Estimated by a model fitted to DFT

We ran estimated r2SCAN on migration of the W interstitial in zinc-blende indium monophosphide (F-43m, #216) (q=+3) and found that its migration barrier is 1.59 eV.

We ran ML-predicted HSE06 on migration of the Ge interstitial in zinc-blende gallium monophosphide (F-43m, #216) (q=+4) and found that its migration barrier is 2.01 eV.

We ran surrogate r2SCAN on Cr migration by the interstitial mechanism in GeO2 (P42/mnm) (rutile, charge +2) and found that its migration barrier is 1.14 eV.

When In migration by the interstitial mechanism in HfO2 (P21/c) (monoclinic, charge +3) is calculated with surrogate r2SCAN, the migration barrier is 2.34 eV.

When vacancy-mediated Co diffusion on the C sublattice in 4H-carborundum (P6₃mc, #186) (q=-1) is calculated with ML-predicted r2SCAN, the migration barrier is 3.94 eV.

We ran ML-estimated r2SCAN on migration of the Al interstitial in rhombohedral lithium metatantalate (R3c, #161) (q=+1) and found that its migration barrier is 1.46 eV.

When migration of the Pd interstitial in zinc-blende ZnTe (F-43m, #216) (q=0) is calculated with ML-predicted r2SCAN, the migration barrier is 0.44 eV.

We ran ML-predicted r2SCAN on Ta migration by the interstitial mechanism in Al2O3 (C2/m) (θ-phase, charge +1) and found that its migration barrier is 0.9 eV.

We ran ML-r2SCAN on vacancy-mediated C diffusion on the Zr sublattice in monoclinic zirconium(IV) oxide (P2₁/c, #14) (q=-4) and found that its migration barrier is 3.49 eV.

When Ga migration by the interstitial mechanism in CaF2 (Fm-3m) (fluorite-type, charge +3) is calculated with ML-estimated r2SCAN, the migration barrier is 1.96 eV.

When migration of the Ru interstitial in zinc-blende ZnSe (F-43m, #216) (q=+1) is calculated with ML-estimated r2SCAN, the migration barrier is 0.65 eV.

When migration of the Pt interstitial in rhombohedral yttrium oxide fluoride (R-3m, #166) (q=+2) is calculated with surrogate r2SCAN, the migration barrier is 2.09 eV.

When vacancy-mediated Ge diffusion on the Cd sublattice in zinc-blende cadmium(II) telluride (F-43m, #216) (q=-2) is calculated with surrogate r2SCAN, the migration barrier is 1.63 eV.

When vacancy-mediated Cl diffusion on the As sublattice in zinc-blende aluminium arsenide (F-43m, #216) (q=+3) is calculated with estimated HSE06, the migration barrier is 2.41 eV.

We ran ML-r2SCAN on vacancy-mediated Sc diffusion on the N sublattice in rock-salt titanium(III) nitride (Fm-3m, #225) and found that its migration barrier is 3.49 eV.

We ran ML-HSE06 on Lu migration by the interstitial mechanism in ZrSiO4 (I41/amd) (zircon-type, charge +3) and found that its migration barrier is 1.19 eV.